Estimated by a model fitted to DFT

Formula	Theory	Remark	Result
Cd(0001) bonded to Ta-terminated TaN(0001) (ε-TaN type)	surrogate r²SCAN+rVV10	this method has passed no lab check, and failed one on pairs that react	reversible work per unit area to separate the interface into two free surfaces 3.39 J/m²
RhSi(100) on top of Mg3NF3(100)	surrogate r²SCAN+rVV10	this method failed a lab check: work of separation	work per unit area to separate the interface into two free surfaces 1.02 J/m²
Fm-3m SnF3(110) on I4/mcm KN3(001)	surrogate r²SCAN+rVV10	-	work per unit area to separate the interface into two free surfaces 0.43 J/m²
Th3P4(110) on top of BaZrO3(110)	surrogate r²SCAN+rVV10	-	work per unit area to separate the interface into two free surfaces 1.58 J/m²
YZn(111) on top of YPO4(110)	surrogate r²SCAN+rVV10	this method failed a lab check: work of separation	work per unit area to separate the interface into two free surfaces 1.02 J/m²
CaCd2As2(0001) on top of orthorhombic CsPbBr3(010)	surrogate r²SCAN+rVV10	-	work per unit area to separate the interface into two free surfaces 0.58 J/m²
Fe(110) bonded to fluorite-type NiSi2(111)	surrogate r²SCAN+rVV10	this method has passed no lab check, and failed one on pairs that react	reversible work per unit area to separate the interface into two free surfaces 3.65 J/m²
δ-NbN(100) on top of PtSn2(110)	surrogate r²SCAN+rVV10	-	work per unit area to separate the interface into two free surfaces 1.4 J/m²
P21/c LaTaO4(100) on I41/a SrMoO4(001)	surrogate r²SCAN+rVV10	-	work per unit area to separate the interface into two free surfaces 0.79 J/m²
ScGe(010) on top of HfTe3(001)	surrogate r²SCAN+rVV10	-	work per unit area to separate the interface into two free surfaces 1.31 J/m²
Ti(0001) bonded to orthorhombic perovskite-type CaTiO3(100)	surrogate r²SCAN+rVV10	this method failed a lab check: a work of adhesion's change between two substrates	reversible work per unit area to separate the interface into two free surfaces 2.78 J/m²
ZrH2(101) on top of PdGe(101)	surrogate r²SCAN+rVV10	-	work per unit area to separate the interface into two free surfaces 2.22 J/m²